ZrTiMo₂N₄O₄ [P2₁]
functional: ML-r2SCAN
shear modulus μ: 98 GPa

Ba3PN [Pmc21]
functional: ML-r2SCAN+rVV10
shear modulus μ: 15.5 GPa